ML-DFT (r2SCAN) predicts that ScSi₃F₁₄ in R3m, #160 has an ion-clamped dielectric constant of 1.91.
ML-DFT (r2SCAN) gives the GaN(0001)/ScGa₂ interface a specific interfacial energy of 0.54 J/m2.
ML-r2SCAN with hybrid band edges gives the SrO/InSb heterojunction (remark: a learned potential made the glass; this method failed a lab check) a conduction-edge offset (SrO relative to InSb) of 2.24 eV.
ML-DFT (r2SCAN) gives the LaTeAsPt₃ (10-11) surface in P6₃/mmc, #194 a work function φ of 4.19 eV.
ML-r2SCAN+rVV10 with HSE06 band edges gives BiOBr monolayer contacted by PtTe₂ (remark: this method failed a lab check) an n-type barrier height of -0.28 eV.
ML-r2SCAN+rVV10 gives MgCaAu2Bi2 in P-3m1 a formation energy per atom of -0.47 eV/atom.
ML-hybrid DFT (HSE06) predicts that the zinc selenogallate (001) surface in Cccm, #66 (from the bulk band edges) has a valence band maximum below the vacuum level of 6.07 eV.
ML-r2SCAN+rVV10 with HSE06 band edges predicts that ZnSnF₆(01-12) [R-3] with a CaP(10-10) [P-62m] overlayer has a band offset VBM(CaP) − VBM(ZnSnF₆) of 5.70 eV.